Surrogate-model predictions

With surrogate DFT-HSE06, we obtain for the Se_O-V_Hf complex in monoclinic hafnia a binding energy (positive if bound) for Se_O^{2+} + V_Hf^{0} ⇌ (Se_O–V_Hf)^{2+} of 7.02 eV.